| Compound | Space group | Case | Functional | Remark | Result |
|---|---|---|---|---|---|
| tetragonal Fe1 Ni1 Zn1 | I4mm, no. 107 | - | ML-r2SCAN | - | estimated bandgap energy 0.00 eV |
| Cr(110)/ScN(001) interface | - | - | ML-r2SCAN+rVV10 | this method failed a lab check | separation work 1.93 J/m^2 |
| C17H14CoN2O4 | P-1 | - | ML-r2SCAN+rVV10 | - | electron effective mass m* 6.6 m0 |
| TaC(100)–1L BiOCl interface | - | - | ML-r2SCAN+rVV10 with HSE06 band edges | this method failed a lab check | Ec − EF at the interface -0.49 eV |
| rhombohedral Fe1 I12 Tb7 | R-3, no. 148 | neutral I vacancy defect, I-rich | ML-r2SCAN+rVV10 | - | ΔEf 3.36 eV |
| ZrN contact to CdZnTe2(110) | - | - | ML-r2SCAN with HSE06 band edges | this method failed a lab check | Ec − EF at the interface 0.56 eV |
| P6/mmm YB2(11-20) on F-43m ZnTe(100) | - | - | ML-r2SCAN+rVV10 with HSE06 band edges | this method failed a lab check | Ec − EF at the interface 1.12 eV |
| orthorhombic ordered Rb2AuAs0.5P0.5 | Amm2, no. 38 | - | ML-r2SCAN and r2SCAN+rVV10 | - | total (electronic + ionic) dielectric constant 10.9 |
| KNbO3/K0.5Ag0.5Ta0.5Nb0.5O3 interface on CaTiO3(001) | - | - | an ML model of a dielectric-dependent hybrid with spin–orbit coupling | this method failed a lab check | band offset CBM(second layer) − CBM(first layer) 0.39 eV |
| non-crystalline Hf0.57Ba0.23Sr0.2O1.57 | - | - | ML-r2SCAN+rVV10 | a learned potential made the glass | energy of formation -3.55 eV atom⁻¹ |
| RuCo3 | Pm-3m | (111) surface | ML-RPBE | - | RPBE-calculated adsorption energy E_ads for CO -1.68 eV |
| cubic Cd1 Co3 N1 | Pm-3m, no. 221 | (211)-oriented surface | ML-r2SCAN | - | surface energy per unit area 1.74 J/m^2 |
| Hg3ZnS4 | I-42m | - | ML-r2SCAN+rVV10 | - | electron effective mass m* 0.072 m0 |
| non-crystalline Ge0.17Te0.54S0.29 | - | - | ML-r2SCAN | a learned potential made the glass | static dielectric constant 18.8 |
| Os3Lu on amorphous SiO2 | - | - | ML-r2SCAN | a learned potential made the glass | unrelaxed W_sep 1.90 J/m^2 |
| orthorhombic Cu1 Ge1 Se4 Zr1 | Imm2, no. 44 | (100)-oriented surface | ML-r2SCAN | - | vacuum work function 5.24 eV |
| Ga(010)/RuO2(100) interface | - | - | ML-r2SCAN+rVV10 | this method failed a lab check | separation work 2.34 J/m^2 |
| β-Al0.75In0.5Ga0.75O3/β-In0.25Al0.75GaO3 interface on β-Al0.75Ga1.25O3(001) | - | - | an ML model of a dielectric-dependent hybrid with spin–orbit coupling | this method failed a lab check | band offset CBM(second layer) − CBM(first layer) 0.46 eV |
| trigonal Ga3 O14 Pb3 Sb1 Si2 | P321, no. 150 | - | ML-r2SCAN | - | hole effective mass mh* 2.39 m0 |
| monolayer α-In2Se3 (tetrahedral In down) on Ni(111) | - | - | ML-r2SCAN+rVV10 with HSE06 band edges | this method failed a lab check | Ec − EF at the interface 0.25 eV |
| rhombohedral Ag2 O6 Te1 Zr1 | R-3, no. 148 | (11-23)-oriented surface | ML-RPBE | - | RPBE-calculated oxygen adsorption energy ΔE_O* 2.33 eV |
| orthorhombic Ge2 Pt1 | Cmmm, no. 65 | (100)-oriented surface | ML-r2SCAN | - | vacuum work function 4.70 eV |
| non-crystalline Si0.56La0.28Al0.16O1.78 | - | - | an ML model of a learned potential | - | density (d) 3.57 g/cc |
| a-P2Zr2O9 gate dielectric on 4H-SiC | - | - | ML-r2SCAN with hybrid band edges | a learned potential made the glass; this method failed a lab check | electron tunneling barrier 2.02 eV |